Crystal	Symmetry	System	Theory	Lattice thermal conductivity [W/(m K)]
Na8GeP4	Fd-3m	at a temperature of 300 K	ML-r2SCAN	1.6
Ba12OsW2O18	C2	at 300 K	ML-r2SCAN	1.3
Ga2GeO5	Pnma	at a temperature of 300 K	ML-r2SCAN	6
CsKMoSe4	P21/m	at 300 K	ML-r2SCAN	0.4
CsCoO2	P4/nmm	at a temperature of 300 K	ML-r²SCAN+U	5
Cs2HfW3O12	R-3m	at a temperature of 300 K	ML-r2SCAN	2.6
Ru2PdO6	C2/m	at 300 K	ML-r²SCAN+U+rVV10	46
Na2Ca2Zr3Te2O13	Cmce	at a temperature of 300 K	ML-r2SCAN	2.5
Cs3RbY4Po8	R-3m	at a temperature of 300 K	ML-r²SCAN+rVV10	1.2
Ca5O4S	Immm	at a temperature of 300 K	ML-r²SCAN+rVV10	10
CsMg(CO3)(OH)	C2/m	at a temperature of 300 K	ML-r2SCAN	1.3
B2S3	Cm	at 300 K	ML-r²SCAN+rVV10	33
Nb5Cu5GeS10	F-43m	at a temperature of 300 K	ML-r2SCAN	2.3
Al4TiO8	C2/m	at a temperature of 300 K	ML-r2SCAN	18
MgZnS2	Pmc21	at a temperature of 300 K	ML-r2SCAN	15
CsKAu4P2	P42/m	at a temperature of 300 K	ML-r2SCAN	0.5